Estimates, from a fitted model

Columns: ML-estimated atomic volume [Å³/atom]; ML-estimated formation enthalpy [eV/atom]
K3TiAs3NO9: 15.88 -1.87
Cs2LiGaCO5: 16.57 -2.09
Ba2GaPrCu2O7 [Ima2]: 14.16 -2.36
CoSi3H6S3I: 18.07 -0.33
Ba6Ga2Te10: 36.2 -1.49
Sr2Sb2O6F: 13.78 -2.53
Ce3Si2Cl3O7: 15.82 -3.38
Rh6V6C: 12.93 -0.40
ZrAs2Se7: 25.9 -0.52
NaZn1.32Sn0.68O4: 12.41 -1.71
Dy7Ge2Pd4: 22.5 -0.92
CdFeSbAs2O7: 14.53 -1.43
Ce2Co21Si6: 12.22 -0.38
HoMg3: 24.2 -0.11
Mn5Ir3: 13.84 -0.30
Yb2MnNiO6: 10.55 -2.69